Surrogate-model predictions

Fm-3m Co2FeAl(110) on P-3m1 CaCd2Sb2(0001)
functional: ML-estimated r2SCAN+rVV10
remark: this method failed a lab check: work of separation
work of separation (WoS): 1.73 J m-2

interface between Al3Sc(111) and Y-terminated aluminium diboride-structured YB2(0001)
functional: ML-estimated r2SCAN+rVV10
remark: this method has passed no lab check, and failed one on pairs that react
interfacial cleavage energy: 2.3 J m-2

P63/mmc Co(0001) on top of Pnma PtGe(101)
functional: ML-estimated r2SCAN+rVV10
work of separation (WoS): 3.29 J m-2

P63/mmc LiNbO2(0001) on top of I41/amd BaCu2O2(001)
functional: ML-estimated r2SCAN+rVV10
work of separation (WoS): 1.49 J m-2

Fm-3m PrH2(111) on top of P63/mmc Zr(10-11)
functional: ML-estimated r2SCAN+rVV10
work of separation (WoS): 2.06 J m-2

Im-3m Nb(110) on top of Fm-3m TaN(100)
functional: ML-estimated r2SCAN+rVV10
work of separation (WoS): 3.28 J m-2

P-3m1 Ta2C(0001) on top of P4/nmm CuMnAs(100)
functional: ML-estimated r2SCAN+rVV10
work of separation (WoS): 3.75 J m-2

P6/mmm TaB2(10-11) on top of Fm-3m Xe(110)
functional: ML-estimated r2SCAN+rVV10
remark: this method failed a lab check: work of separation
work of separation (WoS): 0.22 J m-2

R-3m LiPb(10-11) on top of P-3m1 Ti2O(10-10)
functional: ML-estimated r2SCAN+rVV10
work of separation (WoS): 2.39 J m-2

I-42d CuPN2(110) on R-3m RbLaO2(0001)
functional: ML-estimated r2SCAN+rVV10
work of separation (WoS): 0.51 J m-2

I4/mcm Ta2B(211) on top of R-3m AgScO2(11-20)
functional: ML-estimated r2SCAN+rVV10
remark: this method failed a lab check: work of separation
work of separation (WoS): 2.63 J m-2

P212121 KAs(001) on Pn-3m SiC2N4(100)
functional: ML-estimated r2SCAN+rVV10
work of separation (WoS): 0.98 J m-2

Fm-3m Ag(100) on top of I4/mmm TaNi2(001)
functional: ML-estimated r2SCAN+rVV10
work of separation (WoS): 2.94 J m-2

Fm-3m Au(111) on top of Fm-3m GeTe(100)
functional: ML-estimated r2SCAN+rVV10
remark: this method failed a lab check: work of separation
work of separation (WoS): 1.19 J m-2

P42/mnm Ti2N(110) on top of Cmcm NbB(111)
functional: ML-estimated r2SCAN+rVV10
work of separation (WoS): 4.09 J m-2

Fm-3m Co2MnGa(110) on top of P63/mmc MoS2(0001)
functional: ML-estimated r2SCAN+rVV10
remark: this method failed a lab check: work of separation
work of separation (WoS): 0.98 J m-2

Fm-3m HfO2(110) on top of Pm-3m Ca3BiN(110)
functional: ML-estimated r2SCAN+rVV10
work of separation (WoS): 1.26 J m-2

Fm-3m YSe(100) on I41/amd Mo2N(001)
functional: ML-estimated r2SCAN+rVV10
work of separation (WoS): 1.92 J m-2

Fm-3m NbC(100) on top of Pm-3m TiTc(110)
functional: ML-estimated r2SCAN+rVV10
work of separation (WoS): 3.85 J m-2

Fm-3m ZrO2(111) on top of Fm-3m PbSe(100)
functional: ML-estimated r2SCAN+rVV10
work of separation (WoS): 0.51 J m-2

R-3m Bi(0001) on top of Pnnm Pd2B(010)
functional: ML-estimated r2SCAN+rVV10
work of separation (WoS): 1.21 J m-2

R-3m PdCoO2(01-12) on top of Pm-3m LaCd(111)
functional: ML-estimated r2SCAN+rVV10
work of separation (WoS): 2.84 J m-2

I4/mmm SrGa4(112) on top of Fm-3m RbF(100)
functional: ML-estimated r2SCAN+rVV10
remark: this method failed a lab check: work of separation
work of separation (WoS): 0.42 J m-2

Na(110) on O-ended PtCoO2(0001) (delafossite structure)
functional: ML-estimated r2SCAN+rVV10
remark: this method has passed no lab check, and failed one on pairs that react
interfacial cleavage energy: 3.35 J m-2